Values estimated by a neural network.

We ran ML-r2SCAN on AlCo2Pr in No. 51 and found that its formation energy is -0.23 eV/atom.

We ran ML-r2SCAN on crystalline W$_3$MoN$_4$ on a-HfO$_2$ (remark: a learned potential made the glass; this method failed a lab check) and found that its Φ$_m$,eff is 4.78 eV.

We ran ML-r2SCAN on amorphous B74Nb17Y9 (remark: a learned potential made the glass) and found that its gravimetric density is 5.61 g/cc.

When a TaSe$_2$ contact to monolayer MoTe$_2$ is calculated with ML-r2SCAN+rVV10 with HSE06 band edges (remark: this method failed a lab check), the n-type SBH is 1.37 eV.

We ran ML-r2SCAN on sodium strontium lithium fluoride (Na$_9$Sr$_8$Li$_3$F$_{28}$) in P4$_2$/mmc (300 K) and found that its isotopically pure lattice thermal conductivity is 1.93 W/m-K.

When V$_{Ti}^{0}$ in titanium tungsten oxide (TiW$_2$O$_8$) in Pmn2$_1$ (Ti-rich chemical potentials) is calculated with ML-r2SCAN, the E$_f$ is 14.30 eV.

When amorphous As$_{25}$Ga$_4$Ge$_{23}$S$_{48}$ is calculated with ML-r2SCAN+rVV10 (remark: a learned potential made the glass), the E is 25.9 GPa.

When titanium platinum selenide (TiPt$_2$Se$_6$) in C2/m is calculated with ML-HSE06, the predicted E$_{gap}$ is 0.59 eV.

When Bi$_{Sn}$ in zinc indium tin phosphide (ZnIn$_2$SnP$_4$) in I$\bar{4}$2m is calculated with an ML model of the study of a defect (r2SCAN, against HSE06's band edges) (remark: further charges may be stable), the defect formation energy for a midgap Fermi level, minimized over the allowed atomic chemical potentials is 1.49 eV.

We ran ML-r2SCAN on a GdB$_2$ contact to Ge(111) and found that its interface energy E$_{int}$ is 0.26 J m-2.

We ran ML-r2SCAN with hybrid band edges on amorphous Si0.8Sc0.2O1.16N0.5 on GaN (remark: a learned potential made the glass; this method failed a lab check) and found that its CBO (Si$_{0.8}$Sc$_{0.2}$O$_{1.16}$N$_{0.5}$ − GaN) is 2.98 eV.

When amorphous Se$_{67}$Te$_{17}$Zr$_{16}$ is calculated with ML-r2SCAN+rVV10 (remark: a learned potential made the glass), the per-atom formation energy is -0.43 eV/atom.

We ran ML-r2SCAN on crystalline Y on a-Al$_2$O$_3$, with 2 O/nm² at the interface (remark: a learned potential made the glass) and found that its unrelaxed W$_{ad}$ is 4.26 J m-2.

When intermetallic Ni$_3$GaZn$_4$ in I4/mmm is calculated with ML-r2SCAN, the electrical resistivity at 300 K is 7.9 μΩ-cm.

We ran an ML model of a learned potential on amorphous Sb75Ta25 oxynitride with 5% N and found that its specific mass is 5.40 g/cc.

When the (100) surface of copper bismuth tin telluride (Cu$_2$BiSnTe$_4$) in I$\bar{4}$ is calculated with an ML model of the study of adsorption in HSE06 (starting from r2SCAN's structures), the energy of adsorption of CO from the Heyd–Scuseria–Ernzerhof (HSE06) functional is -0.37 eV.